These calculated values have been blurred a little, so none is exact

When a defect pair of H in an interstitial position and C at the O position (H(i)–C(O)) in monoclinic O2Zr is calculated with approximate DFT-HSE06 (remark: C_O–H_i(+7) may not be converged; C_O(+6) may not be converged), the binding energy (positive if they attract) (C_O(+6) + H_i(+1) → C_O–H_i(+7)) is -0.77 eV.
We ran approximate DFT-r2SCAN on migration of the Sn interstitial in CaF2 (Fm-3m) (fluorite-type, net charge 0) (remark: r2SCAN's barrier changed by -0.34 eV from the smaller supercell to the larger, so it may not be converged in the cell's size) and found that its migration barrier (in all three dimensions) is 1.08 eV.
We ran approximate DFT-HSE06 on La on Hf's site next to a vacancy of O in HfSiO4 (I41/amd) and found that its binding energy (positive if they attract) (La_Hf(-1) + v_O(+2) → La_Hf–v_O(+1)) is 1.58 eV.
When migration of the As interstitial in HfO2 (P21/c) (monoclinic, singly negative) is calculated with approximate DFT-HSE06, the migration barrier (within the (1 0 0) plane) is 1.75 eV.
We ran approximate DFT-HSE06 on a defect pair of a vacant Mg site and N at the O position (Va(Mg)–N(O)) in MgO (remark: N_O–v_Mg can rearrange into a lower defect) and found that its binding energy (positive if they attract) (N_O(+1) + v_Mg(0) → N_O–v_Mg(+1)) is 3.73 eV.
When a defect pair of Hf at the Ge position and F at the O position (Hf(Ge)–F(O)) in quartz-type GeO2 is calculated with approximate DFT-HSE06, the binding energy (positive if they attract) (between neutral defects) is 0.32 eV.
We ran approximate DFT-HSE06 on Al on Si's site next to Al on Si's site in alpha-quartz SiO2 (P3221) and found that its binding energy (positive if they attract) (Fermi level at the valence band's top) is 0.24 eV.
When a defect pair of a vacant Sn site and Ta at the Sn position (Va(Sn)–Ta(Sn)) in cassiterite (O2Sn) is calculated with approximate DFT-HSE06 (remark: the host may rearrange around Ta_Sn–v_Sn(0); Ta_Sn–v_Sn can rearrange into a lower defect; v_Sn(0) can rearrange into a lower defect; the host may rearrange around v_Sn(0); v_Sn can rearrange into a lower defect), the binding energy (positive if they attract) (between neutral defects) is 3.14 eV.
When S migration by the interstitial mechanism in Y3Al5O12 (Ia-3d) (garnet, charge +2) is calculated with approximate DFT-r2SCAN, the migration barrier (in all three dimensions) is 1.44 eV.
We ran approximate DFT-HSE06 on a defect pair of N in an interstitial position and a substitutional N atom (N(i)–N(Si)) in Si and found that its binding energy (positive if they attract) (Fermi level at the conduction band's bottom) is 2.02 eV.
When a defect pair of N at the O position and Cl at the O position (N(O)–Cl(O)) in corundum (Al2O3) is calculated with approximate DFT-HSE06, the binding energy (positive if they attract) (Cl_O(+1) + N_O(-1) → Cl_O–N_O(0)) is 1.03 eV.
We ran approximate DFT-HSE06 on C on N's site next to Ge on Si's site in β-Si3N4 (P63/m) and found that its binding energy (positive if they attract) (C_N(0) + Ge_Si(0) → C_N–Ge_Si(0)) is -0.12 eV.
We ran approximate DFT-r2SCAN on vacancy-assisted diffusion of substitutional Sn on Ti sites in Si2Ti (Fddd) (C54) and found that its migration barrier (along [1 0 1]) is 4.09 eV.
When migration of the Mg interstitial in Cu2O (Pn-3m) (cuprite, doubly positive) is calculated with approximate DFT-r2SCAN (remark: The lowest form's or the saddle's largest moves, in the smaller cell and then in HSE06, add up to over 0.8 Å, so HSE06's value is less sure), the migration barrier (in all three dimensions) is 0.27 eV.
We ran approximate DFT-HSE06 on a defect pair of Ga at the Cd position and Ga at the Cd position (Ga(Cd)–Ga(Cd)) in CdTe and found that its binding energy (positive if they attract) (Fermi level at mid-gap) is -0.2 eV.
We ran approximate DFT-HSE06 on a defect pair of a substitutional Si atom and a substitutional Si atom (Si(C)–Si(C)) in cubic diamond (C) and found that its transition level above valence band (0/-2) is 5.13 eV.
We ran approximate DFT-HSE06 on a defect pair of O in an interstitial position and B at the C position (O(i)–B(C)) in 4H-CSi (P63mc) and found that its transition level above valence band (+2/+1) is 0.04 eV.
When migration of the Hf interstitial in S2W (P63/mmc) (bulk 2H, net charge 0) is calculated with approximate DFT-r2SCAN (remark: In r2SCAN a form with the displaced host atom further from the guest, or the host further rearranged, lies up to 0.2 eV below the lowest compact form; If the spin changes on the way, to 2 unpaired electrons, the barrier in r2SCAN could be as low as 0.64 eV; If the spin changes on the way, to 2 unpaired electrons, the barrier in HSE06 could be as low as 0.69 eV), the migration barrier (within the (0 0 1) plane) is 0.02 eV.
We ran approximate DFT-HSE06 on a defect pair of a native O interstitial and Sn at the Ga position (O(i)–Sn(Ga)) in GaInO4Zn (P2/m) (an ordered alloy) and found that its binding energy (positive if they attract) (Sn_Ga(+1) + O_i(-2) → Sn_Ga–O_i(-1)) is 1.33 eV.
We ran approximate DFT-HSE06 on a defect pair of Y at the Zr position and C at the O position (Y(Zr)–C(O)) in HfO4Zr (Pc) (an ordered alloy) and found that its transition level above valence band (+1/-1) is 3.17 eV.
When Ge migration by the vacancy mechanism in AlAs (F-43m) (zinc-blende, on Al's site, paired with a vacancy of Al, charge -2) is calculated with approximate DFT-r2SCAN, the migration barrier (in all three dimensions) is 2.41 eV.
We ran approximate DFT-HSE06 on a defect pair of Zr at the In position and Ge at the In position (Zr(In)–Ge(In)) in c-In2O3 and found that its binding energy (positive if they attract) (Ge_In(+1) + Zr_In(+1) → Ge_In–Zr_In(+2)) is -0.22 eV.
When As on B's site next to Si on B's site in cubic BAs (F-43m) is calculated with approximate DFT-HSE06, the binding energy (positive if they attract) (Fermi level at the valence band's top) is -0.75 eV.
We ran approximate DFT-HSE06 on a defect pair of a vacant Zn site and S at the O position (Va(Zn)–S(O)) in OZn (remark: S_O–v_Zn(+4) can rearrange into a lower defect; S_O–v_Zn(+4) may not be converged; S_O–v_Zn can rearrange into a lower defect; the host may rearrange around S_O(+2)) and found that its binding energy (positive if they attract) (S_O(+2) + v_Zn(+1) + h⁺ → S_O–v_Zn(+4)) is 5.48 eV.
We ran approximate DFT-r2SCAN on migration of the Br interstitial in O2Ti (I41/amd) (anatase, singly negative) and found that its migration barrier (within the (0 0 1) plane) is 0.41 eV.
We ran approximate DFT-HSE06 on a defect pair of N at the O position and Mg at the Al position (N(O)–Mg(Al)) in rhombohedral AlLaO3 and found that its transition level below conduction band (-1/-2) is 2.94 eV.
When S on As's site next to Si on Ga's site in zinc-blende GaAs (F-43m) is calculated with approximate DFT-HSE06, the transition level above valence band (+2/+1) is 0.21 eV.
When Mn on Ga's site next to interstitial F in wurtzite GaN (P63mc) is calculated with approximate DFT-HSE06 (remark: Mn_Ga–F_i can rearrange into a lower defect; F_i can rearrange into a lower defect), the binding energy (positive if they attract) (Fermi level at the valence band's top) is 0.4 eV.
We ran approximate DFT-HSE06 on a defect pair of O at the N position and C at the N position (O(N)–C(N)) in hexagonal BN and found that its binding energy (positive if they attract) (C_N(-1) + O_N(+1) → C_N–O_N(0)) is 1.62 eV.
We ran approximate DFT-HSE06 on Al on Si's site next to Al on Si's site in Si2N2O (Cmc21) and found that its binding energy (positive if they attract) (Fermi level at mid-gap) is -0.45 eV.
When N on O's site next to N on O's site in alpha-SnO (P4/nmm) is calculated with approximate DFT-HSE06, the binding energy (positive if they attract) (Fermi level at the conduction band's bottom) is -0.47 eV.
When a defect pair of Zr at the Ga position and F at the O position (Zr(Ga)–F(O)) in beta-Ga2O3 is calculated with approximate DFT-HSE06, the binding energy (positive if they attract) (Fermi level at the host's own trapped hole's level) is -0.82 eV.